Values estimated by a neural network for known or invented materials

a-Sn₀.₆₉Ga₀.₂₆Zr₀.₀₅O₁.₈₇ | ML-r²SCAN+rVV10 (remark: a learned potential made the glass) | formation energy: -1.89 eV/atom
a-As₆₃S₃₂Si₅ | ML-r²SCAN+rVV10 (remark: a learned potential made the glass) | formation energy: -0.04 eV/atom
amorphous Ge53Y32P15 oxide | ML-r²SCAN+rVV10 (remark: a learned potential made the glass) | formation energy: -2.52 eV/atom
a-Sn₀.₇₆Ga₀.₁₃In₀.₁₁O₁.₈₈ | ML-r²SCAN+rVV10 (remark: a learned potential made the glass) | formation energy: -1.77 eV/atom
Al₈₅Fe₁₅ metallic glass (2.336 g/cm3) | ML-r²SCAN+rVV10 (remark: a learned potential made the glass) | formation energy: 0.17 eV/atom
a-As₂₀Sb₁₁Si₆₉ | ML-r²SCAN+rVV10 (remark: a learned potential made the glass) | formation energy: 0.14 eV/atom
a-Ti₀.₅₂B₀.₂₆Ga₀.₂₂O₁.₇₆ | ML-r²SCAN+rVV10 (remark: a learned potential made the glass) | formation energy: -2.82 eV/atom
a-Si₄₉W₂₅Y₂₆ | ML-DFT-r2SCAN (remark: a learned potential made the glass) | formation energy: -0.26 eV/atom
a-La₀.₆₅Hf₀.₃₅O₁.₆₇₅ | ML-r²SCAN+rVV10 (remark: a learned potential made the glass) | formation energy: -3.74 eV/atom
a-Zr₀.₇₄Mg₀.₂₆O₁.₇₄ | ML-r²SCAN+rVV10 (remark: a learned potential made the glass) | formation energy: -3.52 eV/atom
amorphous Nb85Al9Sn6 oxide | ML-r²SCAN+rVV10 (remark: a learned potential made the glass) | formation energy: -2.81 eV/atom
a-TiOxNy (N/(N+O) = 0.5) | ML-r²SCAN+rVV10 (remark: a learned potential made the glass) | formation energy: -2.29 eV/atom
amorphous Zr67Hf18Al13Sr2 oxynitride with 18% N | ML-r²SCAN+rVV10 (remark: a learned potential made the glass) | formation energy: -3.23 eV/atom
a-Cr₉₄O₆ (2.453 g/cm3) | ML-r²SCAN+rVV10 (remark: a learned potential made the glass) | formation energy: 0.35 eV/atom
a-In₀.₅₃Si₀.₃Ga₀.₁₁Al₀.₀₆O₁.₆₅ | ML-r²SCAN+rVV10 (remark: a learned potential made the glass) | formation energy: -2.27 eV/atom
B₂₀Fe₇₄Nb₆ metallic glass | ML-DFT-r2SCAN (remark: a learned potential made the glass) | formation energy: 0.04 eV/atom